# Values estimated by a neural network for materials that may not exist (not simulated directly)

- ZrSeO$_{3}$ (No. 12): ML-r2SCAN+rVV10 bulk modulus K 57 GPa
- UNpCe$_{4}$Ca$_{6}$S$_{6}$N$_{6}$ (No. 2): ML-r2SCAN bulk modulus K 83 GPa